Estimates for ideal, clean interfaces

compound	functional	remark	work of separation [J/m²]
orthorhombic Al<sub>2</sub>TiO<sub>5</sub>(010)/trigonal MgBe<sub>2</sub>N<sub>2</sub>(10-11) interface	ML-estimated r²SCAN+rVV10	-	0.86
B2 TiRe(110)/orthorhombic Ba<sub>5</sub>Sb<sub>4</sub>(201) interface	ML-estimated r²SCAN+rVV10	this method failed a lab check: work of separation	2.17
tetragonal ThOTe(001)/tetragonal Cu<sub>2</sub>CdGeSe<sub>4</sub>(001) interface	ML-estimated r²SCAN+rVV10	-	0.51
orthorhombic PtSi(100)/orthorhombic ScSi(010) interface	ML-estimated r²SCAN+rVV10	-	2.9
α-MoGe<sub>2</sub>(101)/orthorhombic Pt<sub>2</sub>Ge<sub>3</sub>(100) interface	ML-estimated r²SCAN+rVV10	-	2.64
cubic CrN(100)/rhombohedral CuRhO<sub>2</sub>(10-11) interface	ML-estimated r²SCAN+rVV10	-	2.29
orthorhombic SnS(100)/tetragonal Bi<sub>2</sub>O<sub>2</sub>Se(103) interface	ML-estimated r²SCAN+rVV10	-	0.51
tetragonal ZnGeAs<sub>2</sub>(110)/cubic SrCl<sub>2</sub>(110) interface	ML-estimated r²SCAN+rVV10	-	0.3
MAX-phase V<sub>2</sub>GaC(0001)/fluorite-type NiSi<sub>2</sub>(110) interface	ML-estimated r²SCAN+rVV10	-	4.39
cubic NbO(100)/cubic LaRh<sub>2</sub>(100) interface	ML-estimated r²SCAN+rVV10	-	3.58
C15 HfMo<sub>2</sub>(110)/cubic Sr<sub>3</sub>SnO(110) interface	ML-estimated r²SCAN+rVV10	-	1.93
tetragonal TaO<sub>2</sub>(110)/hexagonal Mg(10-10) interface	ML-estimated r²SCAN+rVV10	-	1.36
orthorhombic Pt<sub>2</sub>Ge<sub>3</sub>(100)/C15 PrMg<sub>2</sub>(110) interface	ML-estimated r²SCAN+rVV10	-	3
cubic TiW(100) [bcc (100)]/WC-type MoP(10-10) interface	ML-estimated r²SCAN+rVV10	-	4.81
hexagonal Zn(0001)/hexagonal Sc<sub>5</sub>Ge<sub>3</sub>(10-11) interface	ML-estimated r²SCAN+rVV10	-	1.94
orthorhombic YGe<sub>3</sub>(001)/orthorhombic CoB(001) interface	ML-estimated r²SCAN+rVV10	-	3.03
P42/mnm SnO2(110) on Fm-3m MgS(100)	ML-estimated r²SCAN+rVV10	-	0.84
tetragonal NbAs(001)/trigonal Ag<sub>2</sub>F(01-11) interface	ML-estimated r²SCAN+rVV10	-	3.18
monoclinic Cu<sub>2</sub>SiS<sub>3</sub>(010)/cubic CuI(110) interface	ML-estimated r²SCAN+rVV10	-	0.22
R-3m PtCoO2(11-20) on Pnma CoB(001)	ML-estimated r²SCAN+rVV10	-	2.84
cubic NbO(100)/trigonal Te(10-10) interface	ML-estimated r²SCAN+rVV10	this method failed a lab check: work of separation	2.88
Pnnm CrB4(100) on Pm-3m TaIr3(100)	ML-estimated r²SCAN+rVV10	-	5.94
L12 VIr<sub>3</sub>(110)/trigonal Sm<sub>2</sub>O<sub>2</sub>Se(01-11) interface	ML-estimated r²SCAN+rVV10	this method failed a lab check: work of separation	1.97
thortveitite-type Y<sub>2</sub>Si<sub>2</sub>O<sub>7</sub>(111)/Sc(0001) interface	ML-estimated r²SCAN+rVV10	this method failed a lab check: a work of adhesion's change between two substrates	1.7
cubic BaNbO<sub>3</sub>(100)/CsCl-type PrCd(100) interface	ML-estimated r²SCAN+rVV10	-	2.04
hexagonal Sc<sub>5</sub>Ge<sub>3</sub>(10-10)/tetragonal MnGa(001) interface	ML-estimated r²SCAN+rVV10	-	3.11
spinel-type MgGa<sub>2</sub>O<sub>4</sub>(001)/TiN(001) interface	ML-estimated r²SCAN+rVV10	this method failed a lab check: a work of adhesion's change between two substrates	2.12
trigonal SrMg<sub>2</sub>Bi<sub>2</sub>(0001)/rhombohedral RbLuSe<sub>2</sub>(10-14) interface	ML-estimated r²SCAN+rVV10	-	0.67
α-Pt<sub>2</sub>Si(100)/tetragonal FePt(101) interface	ML-estimated r²SCAN+rVV10	-	3.25
tetragonal CoSn<sub>2</sub>(110)/cubic BaS(100) interface	ML-estimated r²SCAN+rVV10	this method failed a lab check: work of separation	0.74
bcc W(111)/trigonal CaI<sub>2</sub>(0001) interface	ML-estimated r²SCAN+rVV10	this method failed a lab check: work of separation	0.5
fcc Pt(100)/Heusler Co<sub>2</sub>MnSn(110) interface	ML-estimated r²SCAN+rVV10	-	4.5